a-Ga–Si–Sb–Te (19 at.% Ga, 17 at.% Si, 10 at.% Sb and 54 at.% Te)
functional: ML-r2SCAN meta-GGA
remark: a learned potential made the glass
ε_s: 15.9

Pnma GeSe(100) on P-3m1 CaI2(0001)
functional: ML-r²SCAN+rVV10 with HSE06 band edges
hole barrier from GeSe into CaI2: 1.99 eV

a-Y–As–Se (20 at.% Y, 44 at.% As and 36 at.% Se)
functional: ML-r²SCAN+rVV10
remark: a learned potential made the glass
tensile modulus: 34.4 GPa

MgAl2O4(111)/InSe(0001) [P63/mmc] interface
functional: ML-r²SCAN+rVV10
remark: this method failed a lab check
work of separation (WoS): 0.76 J/m2

crystalline V3ScN4/a-ZrO2 gate stack
functional: ML-r2SCAN meta-GGA
remark: a learned potential made the glass
rigid work of separation: 1.93 J/m2

a-SiAlCaON (24 at.% Si, 9.9 at.% Al, 7.4 at.% Ca, 35.2 at.% O and 23.4 at.% N)
functional: ML-r²SCAN+rVV10
remark: a learned potential made the glass
energy of formation from the elements: -2.32 eV/atom

Rb3PtF7 (C2221)
functional: ML-r2SCAN meta-GGA
hole mass: 19.1 m0

Ag1 Cd1 Cu1 Si1 Te4 (I-4), Al(Si)
functional: ML-r²SCAN+rVV10 with HSE06 band edges
remark: further charges may be stable
(0/−) thermodynamic transition level above the valence band edge: 0.03 eV

metallic silver, Ru at infinite dilution
functional: ML-r2SCAN meta-GGA
solution energy relative to the elemental solute: 2.03 eV

O15 Ra5 Ta4(0001) (P-3m1)
functional: ML-r2SCAN meta-GGA
VBM depth below vacuum: 4.82 eV

Lu2S3 (Ia-3), Fe on Lu's site
functional: an ML model of the study of a defect (r²SCAN, against HSE06's band edges)
remark: further charges may be stable
mid-gap defect formation energy in the most favourable chemical-potential limit: 1.09 eV

a-SiYTaON (14.1 at.% Si, 13.3 at.% Y, 9.6 at.% Ta, 44.7 at.% O and 18.3 at.% N)
functional: ML-HSE06 hybrid DFT
remark: a learned potential made the glass
estimated energy gap including band tails: 3.86 eV

AlAs0.8125P0.1875/In0.1875Ga0.8125As heterojunction (substrate: GaAs(001))
functional: ML-HSE06 with spin–orbit coupling
remark: this method failed a lab check
electron barrier from AlAs0.8125P0.1875 into In0.1875Ga0.8125As: -0.20 eV

Zn0.125Mg0.875S0.8125Te0.1875/Al0.3125Ga0.6875As on GaAs(001)
functional: ML-HSE06 with spin–orbit coupling
remark: this method failed a lab check
hole barrier from Zn0.125Mg0.875S0.8125Te0.1875 into Al0.3125Ga0.6875As: -1.25 eV

KNbO3/BaHf0.25Ge0.75O3 heterojunction (substrate: LaScO3(001))
functional: an ML model of a dielectric-dependent hybrid with spin–orbit coupling
remark: this method failed a lab check
electron barrier from KNbO3 into BaHf0.25Ge0.75O3: 0.46 eV

V3Ge on GaN(0001)
functional: ML-r²SCAN with HSE06 band edges
remark: this method failed a lab check
Φ_Bn: 0.50 eV